Approximate values: calculated results with some random noise added.

We report the approximate HSE06 + SOC hole barrier from the first layer into the second for the junction between AlAsP (P fraction 0.625) and InAlP (In fraction 0.0625) grown on GaP(001) as 0.25 eV.
Estimated hole barrier from the first layer into the second for β-Al1.25Ga0.75O3/β-Al0.25Ga1.75O3 on β-Al0.5Ga1.5O3(001) (remark: this method failed a lab check: barrier for holes) (approximate dielectric-dependent hybrid + SOC): -0.29 eV.
System: Al0.75Ga0.25P/Al0.25Ga0.75As0.1875P0.8125 on GaP(001); functional: approximate HSE06 + SOC; hole barrier from the first layer into the second: about -0.45 eV.
Our approximate HSE06 + SOC estimate of the hole barrier from the first layer into the second for the junction between ZnSe and HgMgS (Hg fraction 0.3125) grown on GaAs(110) is about 0.7 eV.
The predicted hole barrier from the first layer into the second for the junction between InAsP (P fraction 0.3125) and InAsP (P fraction 0.4375) grown on InP(110), using approximate HSE06 + SOC, is about 0.0 eV.
Note that the approximate dielectric-dependent hybrid + SOC hole barrier from the first layer into the second for BaSnO3/SrZrO3 on BiInO3(001) is -0.16 eV.
The hole barrier from the first layer into the second for the junction between In0.0625Ga0.9375As0.625P0.375 and In0.5Al0.3125Ga0.1875P grown on GaAs(001), according to approximate HSE06 + SOC, is about 0.51 eV.
Checked the approximate HSE06 + SOC hole barrier from the first layer into the second for the junction between GaAs and InAlP (In fraction 0.5625) grown on GaAs(001) and got about 0.5 eV.
Question: For the junction between InGaP (In fraction 0.8125) and InAlAs (In fraction 0.4375) grown on InP(001), what is the hole barrier from the first layer into the second in approximate HSE06 + SOC? Answer: about -0.29 eV.
Based on approximate HSE06 + SOC, the hole barrier from the first layer into the second for the junction between InAsP (P fraction 0.9375) and In0.5Al0.4375Ga0.0625As grown on InP(001) is estimated at -0.1 eV.
Turning to the junction between AlSb and AlGaSb (Al fraction 0.6875) grown on GaSb(001), the approximate HSE06 + SOC hole barrier from the first layer into the second amounts to about -0.3 eV.
Result for the junction between InAsP (P fraction 0.625) and InP grown on InP(001), approximate HSE06 + SOC level, hole barrier from the first layer into the second: about 0.2 eV.
Estimated hole barrier from the first layer into the second for the junction between SiGe (Ge fraction 0.28125) and Ge grown on Si0.25Ge0.75(001) (approximate HSE06 + SOC): about -0.63 eV.
With approximate HSE06 + SOC, the hole barrier from the first layer into the second for Al0.5625Ga0.4375As0.6875Sb0.3125/In0.8125Ga0.1875P on InP(001) is 0.3 eV.
The predicted hole barrier from the first layer into the second for the junction between InGaN (In fraction 0.0625) and InAlN (In fraction 0.125) grown on GaN(0001) (remark: this method failed a lab check: barrier for holes), using approximate HSE06 + SOC, is about 0.46 eV.
For the hole barrier from the first layer into the second for GaAs0.125P0.5625Sb0.3125/AlP on GaAs(001), the approximate HSE06 + SOC value is about 1.22 eV.
